Estimates, from a fitted model

For each compound: ML-estimated optical dielectric constant; ML-estimated band-gap energy [eV]; ML-estimated thermal conductivity [W/(m K)]; ML-estimated Young's modulus [gigapascals]; ML-estimated volume per atom [Å^3]
Al2FeSe4: 6.0, 1.9, 2.94, 55, 23.2
Nd₂Nb₂O₇Cl₂: 4.51, 3.7, 1.88, 119, 15.00
Sb(FeO2)3: 4.74, 1.9, 4.68, 174, 11.06
MgPdHf₂O₆: 4.48, 2.3, 4.28, 226, 11.52
Li₄V₆Ge₅O₂₄: 3.71, 2.0, 2.97, 133, 11.22
Ga₁.₉₂Cu₀.₀₈Se₂.₈: 6.7, 2.0, 2.16, 58, 24.5
LaBe₄P₁₂ (Im3̄, No. 204): 11.8, 0.9, 4.58, 138, 16.61
CoCl₃ (P321, No. 150): 4.44, 2.2, 1.76, 33.8, 21.6